Machine-learning estimates, not calculations

We ran estimated r2SCAN+rVV10 on V₃Sb(110) (Pm3̄n) grown on ZnTe(110) (F4̄3m) (remark: this method failed a lab check: work of separation) and found that its work of separation is 2.8 J/m².
When Al(001) on Sc2O3(110) (bixbyite structure) is calculated with estimated r2SCAN+rVV10 (remark: this method failed a lab check: a work of adhesion's change between two substrates), the work of separation is 1.1 J/m².
We ran estimated r2SCAN+rVV10 on LaScO₃(001) (Pnma) grown on LaLuO₃(100) (Pnma) and found that its work of separation is 2.7 J/m².
When Li₃N(101̄0) (P6/mmm) grown on RbDyO₂(101̄4) (R3̄m) is calculated with estimated r2SCAN+rVV10, the work of separation is 1.2 J/m².
We ran estimated r2SCAN+rVV10 on Co₂Al₉(001) (P2₁/c) grown on TmOI(001) (P4/nmm) (remark: this method failed a lab check: work of separation) and found that its work of separation is 0.5 J/m².
We ran estimated r2SCAN+rVV10 on MgB₂(101̄1) (P6/mmm) grown on LaZn(111) (Pm3̄m) and found that its work of separation is 2.4 J/m².
We ran estimated r2SCAN+rVV10 on Fe₃Al(100) (Fm3̄m) grown on Al(110) (Fm3̄m) and found that its work of separation is 3.6 J/m².
We ran estimated r2SCAN+rVV10 on AuZn(100) (Pm3̄m) grown on WTe₂(001) (Pmn2₁) and found that its work of separation is 0.9 J/m².